This document contains no calculations or measurements, only machine-learned estimates of what each named method would give. Some random noise has been added.

For reference, the ML-estimated DFT (r2SCAN) relaxed interfacial work of separation for the Bi(0001)/V-terminated aluminium diboride-type VB₂(0001) interface after the addition of B at 10.5 atoms per nm² (remark: not checked against measurements) is 0.7 J m-2.
Evaluating the dopant segregation energy for one Li atom in an interstitial position placed at the BaGe₆-on-Si(001) interface (remark: an idealized interface) with ML-estimated DFT (r2SCAN) gives -1.05 eV.
The ML-estimated DFT (r2SCAN) prediction for the segregation energy (minimum dopant energy over interface sites minus its energy within the semiconductor) of one Zr atom in an interstitial position at the interface of Si(111) with an overlayer of Ir (remark: an idealized interface) is -3.2 eV.
We report the ML-estimated hybrid DFT (HSE06) complex binding energy (positive = bound) for neutral pair from neutral constituents for a complex of a substitutional Cr impurity at the Ge site and Cu at an interstitial site (Cr<sub>Ge</sub>–Cu<sub>i</sub>) in zinc-blende SiGe (ordered alloy) as about 2.14 eV.
For Bi on C's site next to vanadium on Si's site in 4H-SiC (P63mc), we find the ML-estimated hybrid DFT (HSE06) binding energy (positive if they attract) (between neutral defects) to be 1.4 eV.
Question: For the Cr-Ti pair (Cr_Si–Ti_Si) in Si, what is the binding energy (neutral pair from neutral constituents, energy cost of separating the pair) in ML-estimated hybrid DFT (HSE06)? Answer: 1.63 eV.
Within ML-estimated hybrid DFT (HSE06), the trap binding energy (last interstitial only, all species neutral, positive if trapped) for diamond-cubic germanium containing the Hf_i defect attached to a monovacancy with two C substituted in its first shell comes to 5.8 eV.
According to ML-estimated hybrid DFT (HSE06), the association energy (positive means attraction) for neutral pair from neutral constituents for a Hf interstitial defect next to an Au interstitial defect in tetragonal strontium titanium oxide equals 1.17 eV.
Result for a complex of a tantalum-on-silicon substitution and an iron interstitial defect in HfSiO₄ (hafnium silicate) (I4₁/amd, tetragonal), ML-estimated hybrid DFT (HSE06) level, complex binding energy (positive means attraction) for neutral defects: 1.0 eV.
Entry for a defect pair of bismuth incorporated on the oxygen sublattice and a niobium interstitial in α-tin monoxide (P4/nmm): ML-estimated hybrid DFT (HSE06) binding energy (positive if they attract) (between neutral defects) = 0.2 eV.
The short answer is that the ML-estimated r2SCAN+rVV10 separation energy per unit area (after relaxation, impurity kept on the side that minimizes the energy) for a layer of CuPd(110) on a substrate of Sr-terminated cubic perovskite-type SrVO₃(001) with S at a coverage of 1/3 ML sandwiched between them (remark: this method has passed no lab check, and failed one on pairs that react) is 1.2 J m-2.
When the Cr(110)/sinoite-type Si₂N₂O(110) junction incorporating N at a dose of 4.6e14 cm^-2 (remark: not checked against measurements) is treated with ML-estimated DFT (r2SCAN), the relaxed work of separation is about 1.69 J m-2.
Next is the In-on-Si substitution at the interface of Cu (fcc) on Si(111) (remark: an idealized interface), where ML-estimated DFT (r2SCAN) puts the segregation energy (dopant energy at the best interface site minus that inside the semiconductor) at -0.7 eV.
Applied to In at a site normally held by Si at the boundary between Si(111) and a film of AgZn (remark: an idealized interface), ML-estimated DFT (r2SCAN) gives the best-site segregation energy as -1.3 eV.
The value we adopt for the ML-estimated hybrid DFT (HSE06) pair dissociation energy (energy needed to split the neutral pair into isolated neutral defects) of the 1NN complex of a single Na adatom with substitutional Co on the Te site in 1L-MoTe₂ is 1.9 eV.
When the Ir(111)/TiO₂(101) (rutile type) junction incorporating C at a dose of 2.0e14 cm^-2 (remark: this method failed a lab check: a work of adhesion's change between two substrates) is treated with ML-estimated r2SCAN+rVV10, the work of adhesion (energy per area to part the interface into relaxed surfaces, leaving the impurity where the energy is lower) is 1.3 J m-2.
The predicted pairing energy for neutral defects (energy cost of separating the pair) for Cl on O's site next to interstitial Pt in anatase TiO2 (I41/amd), using ML-estimated hybrid DFT (HSE06), is -0.11 eV.
